All results below come from a machine-learned surrogate that estimates what the named method would give; none is a calculation or measurement. Some random noise has been added.

The surrogate r2SCAN segregation energy (best interface site versus semiconductor bulk, negative values favour pile-up) for Te at a site normally held by Si at the interface of SiGe(001) with an overlayer of In (remark: an idealized interface) is -1.1 eV.
For the Mg-on-Si substitution at the Si(001) face beneath a layer of amorphous HfTiO4 (remark: an idealized interface; a learned potential made the glass), we find the surrogate r2SCAN interfacial segregation energy (energy at the preferred interface site, taking the semiconductor interior as zero) to be -1.8 eV.
Next is a single W interstitial at the junction of Hf2Ga3 (relaxed from COD 1522706) and Ge(111) (remark: an idealized interface), where surrogate r2SCAN puts the interface segregation energy (lowest-energy interface site minus semiconductor bulk site) at about -3.3 eV.
Surrogate r2SCAN predicts the dopant segregation energy for an extra Mo atom between lattice sites at the plane of contact between HfSn and Si(001) (remark: an idealized interface) to be about -2.58 eV.
The short answer is that the surrogate r2SCAN segregation energy for substitutional Ga on the Si site sitting between the YZn3 film and the Si(110) surface (remark: an idealized interface) is -0.46 eV.
For the segregation energy (negative when the best interface site is more stable than a site inside the semiconductor) of a substitutional Sn atom at the interface that Si(001) forms with Pt3Ga (relaxed from COD 1523390) (remark: an idealized interface), surrogate r2SCAN yields -0.35 eV.
Surrogate r2SCAN bulk-to-interface transfer energy (dopant energy at the best interface site minus that in the semiconductor) for RhSb (relaxed from COD 9009911) on Si(001) with the Na interstitial at the interface (remark: an idealized interface): -1.3 eV.
With surrogate r2SCAN, the segregation energy (best interface site versus semiconductor bulk, negative values favour pile-up) for an interstitial O atom at the Y5Sn3 (relaxed from COD 1527516)/Si(001) interface (remark: an idealized interface) is -0.90 eV.
This section concerns an extra B atom between lattice sites at an interface site in the Zn/Si(110) stack (remark: an idealized interface), whose segregation energy (energy change on moving the dopant from inside the semiconductor to its most stable interface site) in surrogate r2SCAN is about -3.06 eV.
If surrogate r2SCAN is used for a substitutional Se atom at an interface site in the amorphous La0.6Al0.4O1.5/Ge(001) stack (remark: an idealized interface; a learned potential made the glass), the resulting segregation energy (best interface site versus semiconductor bulk, negative values favour pile-up) is about -1.2 eV.
Here the segregation energy per dopant atom for substitutional Zn at the junction of ZrGe2 and Ge(001) (remark: an idealized interface) is given by surrogate r2SCAN as -0.57 eV.
Result for an interface between WNi4 and Si(110) containing interstitial Pt (remark: an idealized interface), surrogate r2SCAN level, interfacial segregation energy: -2.3 eV.
